In place of calculations or measurements, all entries below give a machine-learned model's estimate of what the named method would yield. Some random noise has been added.

Q: What is the ML-predicted HSE06 binding energy (neutral pair from neutral constituents, positive = bound) for a Ge atom occupying a Si lattice site neighboring a Zn atom occupying a Si lattice site in 4H-SiC (P6₃mc)? A: 0.22 eV.
In ML-predicted r2SCAN, the relaxed work of separation (impurity left on the energetically preferred surface) associated with IrO2(100) covered first with an amount of hydrogen equivalent to 0.30 ML and then with TiAl(101) (remark: not checked against measurements) is 4.61 J m-2.
System: a film of Ta(110) on corundum-type Al2O3(11-20) with a sheet density of 9.8e14 silicon atoms per cm² at the interface (remark: this method failed a lab check: a work of adhesion's change between two substrates); functional: ML-predicted r2SCAN+rVV10; relaxed work of separation (cost per unit area of detaching the film, with the impurity on the more favourable face): 1.4 J m-2.
When a substitutional gallium atom at the buried interface of V3B2 (relaxed from COD 1510850)-covered Si(111) (remark: an idealized interface) is treated with ML-predicted r2SCAN, the dopant segregation energy (best interface site relative to the semiconductor interior, negative if the interface is preferred) is about -0.9 eV.
If ML-predicted HSE06 is used for the tungsten-cadmium pair (Wᵢ–Cd_N) in disilicon dinitride oxide (Cmc2₁), the resulting E_bind (neutral pair from neutral constituents, isolated defects minus complex) is about 4.58 eV.
With the ML-predicted HSE06 functional, the binding energy Eb for neutral pair from neutral constituents (> 0 is attractive) for the Clᵢ–Te_O pair in rutile SnO₂ works out to 2.66 eV.
What does ML-predicted HSE06 give for the binding energy (positive if they attract) (between neutral defects) of the Pt–Ag complex (Pt_Hf–Ag_i) in zircon-type HfSiO4? 6.46 eV.
If ML-predicted r2SCAN is used for selenium on a host lattice site at the TiB/Si(110) interface (remark: an idealized interface), the resulting segregation energy per atom (most stable interface position minus a position inside the semiconductor) is about -2.7 eV.
[ML-predicted r2SCAN] The interfacial segregation energy for an interface between Zn (hcp) and Si(110) containing interstitial carbon (remark: an idealized interface) is -2.0 eV.
The pair binding energy (isolated defects minus complex) for neutral defects obtained with ML-predicted HSE06 for interstitial Au next to interstitial C in ZnTe (F-43m) is 1.5 eV.
In ML-predicted HSE06, the complex binding energy (neutral pair from neutral constituents, positive = bound) associated with Mn at the Al position neighboring W at the Al position in wurtzite AlN (P6_3mc) is 1.0 eV.
The value we adopt for the ML-predicted r2SCAN+rVV10 relaxed work of separation (impurity left on the energetically preferred surface) of the Cd(0001)/ReB2(10-10) stack with 2.8 phosphorus atoms per square nanometre between the layers (remark: this method has passed no lab check, and failed one on pairs that react) is 1.77 J m-2.
With exchange and correlation described by ML-predicted r2SCAN+rVV10, the relaxed separation work for Sr(111) on TaN-terminated Ta2N(-12-11) with fluorine at 1.43 monolayer coverage between them (remark: this method has passed no lab check, and failed one on pairs that react) is 1.36 J m-2.
[ML-predicted r2SCAN+rVV10] The relaxed work of separation (cost per unit area of detaching the film, with the impurity on the more favourable face) for La-terminated La2SiO5(010) coated with In(101), with 2.4 atoms/nm² of hydrogen at the boundary (remark: this method failed a lab check: a work of adhesion's change between two substrates) is about 0.5 J m-2.
If you need the binding energy (positive if they attract) (between neutral defects) for the C_N-As_O associate in N2OSi2 (Cmc21, #36), ML-predicted HSE06 gives 1.7 eV.
Turning to the Sb vacancy neighboring substitutional Cd on the Ga site (V(Sb)–Cd(Ga)) in zinc-blende gallium(III) antimonide (F-43m, #216), the ML-predicted HSE06 association energy (positive = bound) for neutral pair from neutral constituents amounts to 0.97 eV.
